Properties predicted by machine learning for possibly hypothetical materials (not calculations)

1. SrNi$_2$S$_2$(100) (I4$_1$/amd): ML-DFT-r2SCAN VBM depth below vacuum 3.8 eV
2. Ag8Te3Pd8S2 (C2/m): ML-DFT-r2SCAN enthalpy of formation -0.2 eV atom⁻¹
3. Cr$_5$B$_3$(001)/tetragonal ZrO$_2$(101) interface: ML-r2SCAN+rVV10 with HSE06 band edges (remark: this method failed a lab check) electron Schottky barrier 1.5 eV
4. bilayer MnTe2: ML-r2SCAN+rVV10 (remark: this method failed a lab check) reversible work of separation per unit interface area 0.38 J m⁻²
5. C$_{19}$H$_{15}$N$_3$ (Fd$\bar{3}$m): ML-r2SCAN+rVV10 m$_h$* 8 m0
6. junction between GaAsSb (Sb content 68.75%) and Al$_{0.25}$Ga$_{0.75}$As$_{0.5}$Sb$_{0.5}$, pseudomorphic on InP(001): ML-HSE06 with spin–orbit coupling (remark: this method failed a lab check) hole barrier from the first layer into the second layer 0.3 eV
7. Ca$_6$Se$_5$S (C2/m), neutral S vacancy, S-rich: ML-r2SCAN+rVV10 formation energy E$_f$ 5.6 eV
8. TlLaP$_2$S$_6$ (Cc): ML-r2SCAN+rVV10 m$_h$* 2.1 m0
9. HfSeS (P2$_1$/m): ML-r2SCAN+rVV10 bulk modulus K 36 GPa
10. YPdAg (Pnma): ML-r2SCAN+rVV10 estimated E$_{gap}$ 0.0 eV
11. Ni$_3$Al deposited on a-ZrO$_2$, with 7 O/nm² at the interface: ML-DFT-r2SCAN (remark: a learned potential made the glass) unrelaxed W$_{ad}$ 3.7 J m⁻²
12. Hf3Sc4WN10 (R-3c): ML-DFT-r2SCAN ε(0) 74
13. Cu$_2$CdSnTe$_4$(101)/SrBi$_2$O$_4$(100) junction: ML-r2SCAN+rVV10 (remark: this method failed a lab check) work of separation (WoS) 0.3 J m⁻²
14. AgPtSbS$_2$ (Cmc2$_1$), neutral S vacancy, S-rich: ML-DFT-r2SCAN formation energy E$_f$ 1.6 eV
15. BaCa$_2$Si$_3$O$_9$ (P$\bar{1}$), K dopant on a Ba site: ML-DFT-HSE06 (remark: further charges may be stable) transition level ε(+/0) measured from the VBM 0.3 eV
16. amorphous Sn71W21La4Ta4 oxide: ML-DFT-r2SCAN (remark: a learned potential made the glass) static k value 15
17. amorphous Sn$_{0.62}$In$_{0.24}$Ga$_{0.14}$O$_{1.81}$: ML-r2SCAN+rVV10 (remark: a learned potential made the glass) ΔE$_f$ -1.8 eV atom⁻¹
18. PdAu$_2$BaS$_4$ (Ibam), temperature: 300: ML-r2SCAN+rVV10 κ$_L$ (avg., isotopically pure, 300 K, r2SCAN-BTE) 1.4 W m-1 K-1
19. Ba$_8$In$_3$AgPd$_4$Au (P4/mmm): ML-DFT-r2SCAN bulk modulus K 31 GPa
20. SiGe/a-Ge$_{0.6}$Hf$_{0.4}$O$_{1.22}$N$_{0.52}$ interface: ML-r2SCAN with hybrid band edges (remark: a learned potential made the glass; this method failed a lab check) conduction-edge offset (barrier for electrons) 1.1 eV
21. Np$_2$N$_2$Se(103) (I4/mmm): ML-DFT-r2SCAN WF 3.5 eV
22. YbCrF6 (R-3): ML-r2SCAN+U m$_h$* 14 m0
23. Cs$_2$TaOBr$_5$ (I4mm): ML-r2SCAN+rVV10 m$_h$* 1.8 m0
24. RbIr$_5$Ge$_2$ (P4/mmm): ML-DFT-r2SCAN shear modulus G 43 GPa